Rough figures, taken from calculations and perturbed at random.

The approximate HSE06 with spin–orbit coupling valence band offset Ev(Hg0.125Mg0.875S) − Ev(Zn0.4375Cd0.5625S) for Hg0.125Mg0.875S/Zn0.4375Cd0.5625S on GaAs(110) is about -0.42 eV.
For reference, the approximate dielectric-dependent hybrid with spin–orbit coupling valence band offset Ev(YAl0.25Lu0.75O3) − Ev(LaGa0.5Sc0.5O3) for the YLu0.75Al0.25O3/LaSc0.5Ga0.5O3 interface, strained to SrTiO3 (001) is 0.43 eV.
The table lists the approximate HSE06 with spin–orbit coupling valence band offset Ev(Hg0.5625Cd0.4375Se0.625Te0.375) − Ev(Hg0.5625Cd0.4375Se0.3125Te0.6875) for Hg0.5625Cd0.4375Se0.625Te0.375/Hg0.5625Cd0.4375Se0.3125Te0.6875 on CdTe(110) (remark: a layer has next to no gap) as -0.20 eV.
With exchange and correlation described by approximate HSE06 with spin–orbit coupling, the valence band offset Ev(GaP) − Ev(In0.0625Al0.9375P) for the GaP/Al0.9375In0.0625P interface, strained to GaP (001) is 0.5 eV.
The valence band offset Ev(InAs0.25P0.75) − Ev(InAs) for the InP0.75As0.25/InAs interface, strained to GaSb (001), according to approximate HSE06 with spin–orbit coupling, is -0.41 eV.
The table lists the approximate HSE06 with spin–orbit coupling valence band offset Ev(ZnO) − Ev(Mg0.125Zn0.875O) for the ZnO/Zn0.875Mg0.125O interface, strained to Al0.1875Ga0.8125N (10−10) (remark: this method failed a lab check: barrier for holes) as 0.16 eV.
Approximate HSE06 with spin–orbit coupling predicts the valence band offset Ev(GaSb) − Ev(InAs) for the GaSb/InAs interface, strained to InAs (001) to be 0.66 eV.
For the Al0.125In0.875P/InP0.625As0.375 interface, strained to InP (001), approximate HSE06 with spin–orbit coupling gives the valence band offset Ev(In0.875Al0.125P) − Ev(InAs0.375P0.625) as about -0.3 eV.
We consider the CaTi0.25Sn0.75O3/LaSc0.25Ga0.75O3 interface, strained to LaGa0.75Sc0.25O3 (001), for which the approximate dielectric-dependent hybrid with spin–orbit coupling valence band offset Ev(CaSn0.75Ti0.25O3) − Ev(LaGa0.75Sc0.25O3) is about -0.6 eV.
The entry for the Al0.5625In0.4375P/GaP0.25As0.75 interface, strained to GaAs (001) records the approximate HSE06 with spin–orbit coupling valence band offset Ev(In0.4375Al0.5625P) − Ev(GaAs0.75P0.25) as -0.76 eV.
Method: approximate HSE06 with spin–orbit coupling; property: valence band offset Ev(AlSb) − Ev(Al0.5Ga0.5Sb); structure: the AlSb/Ga0.5Al0.5Sb interface, strained to InAs (001); value: about -0.12 eV.
